Q: What does ML-DFT (r2SCAN) give for Ra₁₀Ca₆Mg₅Cu₆Bi₃ [P2/m]?
A: The imaginary part of the interband dielectric function at 1.5 eV is 15.6.

Task: estimate the ML-DFT (r2SCAN) result for Sr₅Al₂I₁₆ [Ccce].
Answer: density-of-states mass md* for holes 3.29 m0

Q: What does ML-DFT (r2SCAN) give for La₂PdPt₄As₃ [P4̄m2]?
A: The volume-normalised absorption cross-section of a small spherical particle in water over 400–700 nm is 15.3 μm²/μm³.

Q: What does ML-DFT (r2SCAN) give for Ti₂Bi₂Te₃S₃ [P2₁/c]?
A: The crystal binding energy relative to isolated atoms is 3.81 eV atom⁻¹.